Machine-learning estimates, not calculations

crystal  space group  system  functional  result
wurtzite GaN  P63mc  B on Ga's site next to La on Ga's site  surrogate HSE06 hybrid DFT  binding energy for B_Ga⁰ + La_Ga⁺¹ → (B_Ga–La_Ga)⁺¹ (isolated defects minus complex) 0.91 eV
CdTe  -  pair made of a Ga atom occupying a Cd lattice site and a Mg atom occupying a Cd lattice site (Ga_Cd–Mg_Cd)  ML-estimated HSE06 hybrid DFT  binding energy for Ga_Cd⁺¹ + Mg_Cd⁰ → (Ga_Cd–Mg_Cd)⁺¹ (isolated defects minus complex) 0.06 eV
ferroelectric orthorhombic HfO2  -  pair made of a Mo atom occupying a Hf lattice site and a Sr atom occupying a Hf lattice site (Mo_Hf–Sr_Hf)  ML-predicted HSE06 hybrid DFT  binding energy for Mo_Hf⁻⁴ + Sr_Hf⁻² → (Mo_Hf–Sr_Hf)⁻⁶ (isolated defects minus complex) -0.92 eV
InGaZnO4  P2/m  Hf on Ga's site next to interstitial O, an ordered alloy  ML-HSE06 hybrid DFT  binding energy for Hf_Ga⁺¹ + O_i⁺¹ → (Hf_Ga–O_i)⁺² (isolated defects minus complex) -0.13 eV